Machine-learning estimates, not calculations

P63/mmc PdTe(0001) on C2/m NbSb2(10-1) / ML-estimated r2SCAN+rVV10 / interfacial work of separation: 1.42 J/m^2
film of Fm-3m Co<sub>2</sub>MnSi(110) on Im-3m W(110) / ML-estimated r2SCAN+rVV10 / interfacial work of separation: 5.17 J/m^2
Fd-3m LaNi2(111) on P21/m HfSe3(001) / ML-estimated r2SCAN+rVV10 (remark: this method failed a lab check: work of separation) / interfacial work of separation: 1.67 J/m^2
P21/c XeF3(11-1) on P3121 BeF2(10-11) / ML-estimated r2SCAN+rVV10 / interfacial work of separation: 0.57 J/m^2